Ca4Mg2Si2Ni3Ge9 in P-3m1, neutral Ge vacancy, Ge-rich
functional: ML-r2SCAN meta-GGA
formation energy: 0.84 eV

orthorhombic NaCuSnTe2 in Pnma, #62, neutral tin monovacancy (V_Sn), Sn-rich
functional: ML-r2SCAN meta-GGA
formation energy: 0.70 eV

tetragonal Sc3Ni12Sn in P4/mmm, #123, neutral nickel monovacancy (V_Ni), Ni-rich
functional: ML-r2SCAN meta-GGA
formation energy: 0.83 eV

orthorhombic Cs9SmTe6 in Pmmn, #59, neutral tellurium monovacancy (V_Te), Te-rich
functional: ML-r²SCAN+rVV10
formation energy: 4.20 eV

orthorhombic CaRhCd2 in Cmcm, #63, neutral calcium monovacancy (V_Ca), Ca-rich
functional: ML-r2SCAN meta-GGA
formation energy: 2.59 eV

tetragonal BaFe2Sb2 in I4/mmm, #139, neutral barium monovacancy (V_Ba), Ba-rich
functional: ML-r2SCAN meta-GGA
formation energy: 3.33 eV

cubic La3InN in Pm-3m, #221, neutral nitrogen monovacancy (V_N), N-rich
functional: ML-r2SCAN meta-GGA
formation energy: 4.12 eV

SrCdF4 in I4/mcm, neutral Sr vacancy, Sr-rich
functional: ML-r2SCAN meta-GGA
formation energy: 14.36 eV

orthorhombic Mn2Si7 in Pbam, #55, neutral manganese monovacancy (V_Mn), Mn-rich
functional: ML-r2SCAN meta-GGA
formation energy: 2.57 eV

monoclinic KTc(SO4)2 in C2, #5, neutral oxygen monovacancy (V_O), O-rich
functional: ML-r2SCAN meta-GGA
formation energy: 2.34 eV

stannite Cu2HgSnTe4, neutral tin monovacancy (V_Sn), Sn-rich
functional: ML-r²SCAN+rVV10
formation energy: 1.90 eV

monoclinic Y3Se2S2 in C2/m, #12, neutral selenium monovacancy (V_Se), Se-rich
functional: ML-r2SCAN meta-GGA
formation energy: 4.72 eV

tetragonal Ir5ZnIn2B2 in P4/mbm, #127, neutral indium monovacancy (V_In), In-rich
functional: ML-r2SCAN meta-GGA
formation energy: 0.79 eV

tetragonal Mg5Te4O in I4/mmm, #139, neutral oxygen monovacancy (V_O), O-rich
functional: ML-r²SCAN+rVV10
formation energy: 5.36 eV

tetragonal CaIr2Sn2 in P4/nmm, #129, neutral iridium monovacancy (V_Ir), Ir-rich
functional: ML-r2SCAN meta-GGA
formation energy: 0.62 eV

trigonal SnTe2 in P-3m1, #164, neutral tellurium monovacancy (V_Te), Te-rich
functional: ML-r²SCAN+rVV10
formation energy: 0.90 eV

tetragonal Ba2Ag2CoO2Te2 in I4/mmm, #139, neutral silver monovacancy (V_Ag), Ag-rich
functional: ML-r2SCAN meta-GGA
formation energy: 0.28 eV

trigonal CsSbSO6 in P312, #149, neutral oxygen monovacancy (V_O), O-rich
functional: ML-HSE06 hybrid DFT
formation energy: 2.35 eV

kagome-staircase Ni3V2O8, neutral nickel monovacancy (v_Ni), Ni-rich
functional: ML-r2SCAN meta-GGA
formation energy: 4.79 eV

rhombohedral IrSe in R3m, #160, neutral iridium monovacancy (V_Ir), Ir-rich
functional: ML-r²SCAN+rVV10
formation energy: 0.00 eV

monoclinic Ag2CdSnSe2S2 in C2, #5, neutral tin monovacancy (V_Sn), Sn-rich
functional: ML-r²SCAN+rVV10
formation energy: 3.69 eV

orthorhombic Na2UO4 in Cmmm, #65, neutral sodium monovacancy (V_Na), Na-rich
functional: ML-r2SCAN meta-GGA
formation energy: 4.35 eV

tetragonal Tl2Hg5O8 in I-4m2, #119, neutral mercury monovacancy (V_Hg), Hg-rich
functional: ML-r²SCAN+rVV10
formation energy: 2.60 eV

cubic Sc7Mn12Ni5 in P-43m, #215, neutral nickel monovacancy (V_Ni), Ni-rich
functional: ML-r2SCAN meta-GGA
formation energy: 1.59 eV